BaCaMn2O5 (P4/mmm) | ML-DFT-HSE06 | electronic permittivity 4.87
CuSiF6 (R-3) | ML-DFT-r2SCAN | electronic permittivity by r2SCAN 2.32
As2O2(SeO4) (Ccce) | ML-DFT-HSE06 | electronic permittivity 3.70
KBe(BH4)3 (Pna21) | ML-DFT-r2SCAN | electronic permittivity 2.29
Sr2Zn2Fe2Se7S (P1) | ML-DFT-r2SCAN | electronic permittivity by r2SCAN 8.9
Zr2O3(SO4) (Pmn21) | ML-DFT-HSE06 | electronic permittivity 3.24
SrAgBSe3 (P21) | ML-DFT-HSE06 | electronic permittivity 5.50
LiSmS2 (R-3m) | ML-DFT-r2SCAN | electronic permittivity by r2SCAN 5.55
SrCaSn (Pnma) | ML-DFT-r2SCAN | electronic permittivity by r2SCAN 13.2
Ba2Ac2Si2O9 (P21/c) | ML-DFT-HSE06 | electronic permittivity 3.25
LiCdAsS3 (P3m1) | ML-DFT-r2SCAN | electronic permittivity 7.20
Pb5Ta4O15 (P-3m1) | ML-DFT-HSE06 | electronic permittivity 5.53
FrAlH8C2N6 (P4/n) | ML-r2SCAN and r2SCAN+rVV10 | electronic permittivity 2.74
CuPtSbSe3 (P-1) | ML-DFT-HSE06 | electronic permittivity 17.2
CdMg4Te5 (P63mc) | ML-DFT-r2SCAN | electronic permittivity by r2SCAN 5.37
BaCa3Ge4O12 (P21/c) | ML-DFT-r2SCAN | electronic permittivity by r2SCAN 3.09
GaSbO3 (Pmmm) | ML-r2SCAN and r2SCAN+rVV10 | electronic permittivity 4.70
Na2Zn2PtS6 (Cm) | ML-DFT-r2SCAN | electronic permittivity by r2SCAN 6.47
MgSbF7 (Imma) | ML-DFT-HSE06 | electronic permittivity 1.86
La8Ta6SiTeO32 (P1) | ML-DFT-r2SCAN | electronic permittivity 4.34
La3BiSe3 (P213) | ML-PBEsol+U | electronic permittivity 12.7
AgMg3Ti3NbO12 (R3) | ML-r2SCANh | electronic permittivity 4.73
Mg5ZnO6 (C2/m) | ML-DFT-r2SCAN | electronic permittivity 3.22
Ba2SrWO6 (I4/m) | ML-DFT-r2SCAN | electronic permittivity by r2SCAN 4.13
NaSc2AsS2 (R3m) | ML-r2SCAN and r2SCAN+rVV10 | electronic permittivity 8.2
BaFeInO4 (Pca21) | ML-DFT-HSE06 | electronic permittivity 3.83
Ba9SnGe4Se13S (Imma) | ML-DFT-HSE06 | electronic permittivity 6.38
BaCaHf2Ti4O14 (C2/c) | ML-DFT-HSE06 | electronic permittivity 4.39
Cu3Mg2TaO6 (C2/m) | ML-r2SCAN+U and HSE06 | electronic permittivity 4.47
MgTl2Se2O8 (Cmcm) | ML-DFT-HSE06 | electronic permittivity 3.22
Y2SiO4Se (Pbcm) | ML-DFT-r2SCAN | electronic permittivity 4.69
IrSiS (P21/c) | ML-DFT-r2SCAN | electronic permittivity 13.2